Estimated by a model fitted to DFT

Within ML-r2SCAN+rVV10, Os(0001) on TaN-ended Ta2N(11−21) (ε-Fe2N structure) (remark: this method has passed no lab check, and failed one on pairs that react) is found to have a W_sep of 5.16 J m-2.

rhombohedral LaCuO₃(112̄0)/cubic InAs(110) was studied in ML-r2SCAN+rVV10 (remark: this method failed a lab check: work of separation), where its W_sep equals 1.5 J m-2.

hexagonal YGa₂(112̄0)/cubic PdGa(100) was studied in ML-r2SCAN+rVV10, where its W_sep equals 2.29 J m-2.

Im-3m K(110) on Pnma NiSi(001) was studied in ML-r2SCAN+rVV10, where its W_sep equals 1.19 J m-2.

tetragonal NbGa₃(112)/cubic CdS(100) was studied in ML-r2SCAN+rVV10 (remark: this method failed a lab check: work of separation), where its W_sep equals 1.4 J m-2.

cubic ThO₂(111)/orthorhombic Sr₂PdO₃(001) was studied in ML-r2SCAN+rVV10, where its W_sep equals 0.97 J m-2.

Within ML-r2SCAN+rVV10, P4/mmm TaRu(111) on Fm-3m MgO(100) (remark: this method failed a lab check: work of separation) is found to have a W_sep of 1.29 J m-2.

Within ML-r2SCAN+rVV10, cubic Ir(111)/cubic Ge(111) (remark: this method failed a lab check: work of separation) is found to have a W_sep of 3.04 J m-2.

Within ML-r2SCAN+rVV10, cubic BaNbO₃(100)/orthorhombic CuSe₂(101) is found to have a W_sep of 1.93 J m-2.

Within ML-r2SCAN+rVV10, Ru(0001) on BaO-ended BaTiO3(001) (cubic perovskite structure) (remark: this method failed a lab check: a work of adhesion's change between two substrates) is found to have a W_sep of 0.87 J m-2.

Y(0001) on a NbSi₂(0001) substrate was studied in ML-r2SCAN+rVV10 (remark: this method has passed no lab check, and failed one on pairs that react), where its W_sep equals 3.21 J m-2.

cubic Cu(111)/cubic YbHg(111) was studied in ML-r2SCAN+rVV10, where its W_sep equals 2.35 J m-2.

Within ML-r2SCAN+rVV10, tetragonal SrCu₂O₂(100)/hexagonal GaN(101̄0) is found to have a W_sep of 1.66 J m-2.

cubic HoS(100)/cubic LaN(100) was studied in ML-r2SCAN+rVV10 (remark: this method failed a lab check: work of separation), where its W_sep equals 1.85 J m-2.

tetragonal TaNi₂(001)/monoclinic TiO(201̄) was studied in ML-r2SCAN+rVV10, where its W_sep equals 3.15 J m-2.

Pnma Ca2Si(100) on R-3c Ga2O3(10-11) was studied in ML-r2SCAN+rVV10, where its W_sep equals 2.42 J m-2.